Q: What does ML-r²SCAN+rVV10 and r²SCAN give for alpha-zirconium nitride bromide?
A: The hole Frohlich coupling is 1.63.

Task: estimate the ML-r2SCAN result for La2 O10 Sn1 Y1 Zr2 [Ima2].
Answer: hole Frohlich coupling 5.5

Task: estimate the ML-r2SCAN result for Nb1 O7 Ta1 Zr1 [Pbcn].
Answer: hole Frohlich coupling 4.6

Task: estimate the ML-r2SCAN result for Hf1 O3 Y1 [C2].
Answer: hole Frohlich coupling 3.5

Task: estimate the ML-r2SCAN result for Cu1 Np2 O8 Tm1 [P1].
Answer: hole Frohlich coupling 4.2

Task: estimate the ML-r2SCAN result for BiInO3 [Pnma].
Answer: hole Frohlich coupling 4.0

Q: What does ML-r2SCAN give for Ca1 Hg1 O2 [P6_3/mmc]?
A: The hole Frohlich coupling is 3.04.

Task: estimate the ML-r2SCAN result for As1 Ge1 Ir1 [P2_13].
Answer: hole Frohlich coupling 0.176

Q: What does ML-r2SCAN give for BiLuO3 [Ibam]?
A: The hole Frohlich coupling is 3.8.

Task: estimate the ML-r²SCAN+rVV10 and r²SCAN result for LuI3 [Cmcm].
Answer: hole Frohlich coupling 2.21

Q: What does ML-r2SCAN give for GaZrO4 [P-1]?
A: The hole Frohlich coupling is 4.7.

Task: estimate the ML-r2SCAN result for Al1 La1 Se3 [C2/m].
Answer: hole Frohlich coupling 1.75

Task: estimate the ML-r²SCAN+rVV10 and r²SCAN result for Ba5 Ca7 In1 P7 Sb2 [P-3].
Answer: hole Frohlich coupling 1.56

Q: What does ML-r2SCAN give for Al1 In1 S2 Se2 Zn1 [C2]?
A: The hole Frohlich coupling is 1.24.

Task: estimate the ML-r2SCAN result for Ba6 Cr1 Mg1 O10 S8 [P3m1].
Answer: hole Frohlich coupling 7.6

Task: estimate the ML-r2SCAN result for Ca2GdBiO5 [R3].
Answer: hole Frohlich coupling 4.7

Q: What does ML-r2SCAN give for Al7 C7 N17 Si10 Y6 [P-1]?
A: The hole Frohlich coupling is 2.06.

Task: estimate the ML-r²SCAN+rVV10 and r²SCAN result for Mg1 Te4 Tm2 [R3].
Answer: hole Frohlich coupling 1.08

Q: What does ML-r2SCAN give for Ag2 Mg1 O4 [I4_1/a]?
A: The hole Frohlich coupling is 1.94.

Q: What does ML-r2SCAN give for Ca2 Ga1 In1 O5 [P6_3/mmc]?
A: The hole Frohlich coupling is 4.3.

Task: estimate the ML-r2SCAN result for CaSe2 [I4/mcm].
Answer: hole Frohlich coupling 0.94

Q: What does ML-r²SCAN+rVV10 and r²SCAN give for Ga2As3PbSe3 [R3]?
A: The hole Frohlich coupling is 0.96.

Task: estimate the ML-r2SCAN result for Mo2 O15 Te3 [Cmcm].
Answer: hole Frohlich coupling 4.8

Task: estimate the ML-r2SCAN result for Cd3 Hg1 S4 [P-43m].
Answer: hole Frohlich coupling 1.38

Task: estimate the ML-r2SCAN result for O9 P3 Pd1 [P-1].
Answer: hole Frohlich coupling 4.5

Q: What does ML-r2SCAN give for As1 K3 O3 S1 [P2_1/m]?
A: The hole Frohlich coupling is 13.0.

Q: What does ML-r2SCAN give for Al6 Mg4 O12 S1 [I-43m]?
A: The hole Frohlich coupling is 11.6.

Task: estimate the ML-r2SCAN result for B4 F2 O10 Sr5 [P-1].
Answer: hole Frohlich coupling 12.7

Q: What does ML-r²SCAN+rVV10 and r²SCAN give for Cl4 Ge1 Te2 Ti2 [P-6m2]?
A: The hole Frohlich coupling is 0.93.

Task: estimate the ML-r2SCAN result for Ca1 La2 O5 Pd1 [P4/mbm].
Answer: hole Frohlich coupling 5.4

Task: estimate the ML-r²SCAN+rVV10 and r²SCAN result for Hf1 Li11 Na11 Sb10 Zr1 [I4/mcm].
Answer: hole Frohlich coupling 1.06

Task: estimate the ML-r²SCAN+rVV10 and r²SCAN result for LaTbS3 [Cmc21].
Answer: hole Frohlich coupling 1.67